Rough figures, taken from calculations and perturbed at random

Task: estimate the approximate HSE06 result for the Mg–Ti complex (Mg_{Hf}–Ti_{Hf}) in orthorhombic hafnium(IV) oxide (Pca2₁).
Answer: pair binding energy for E_F at midgap (positive if bound) 0.29 eV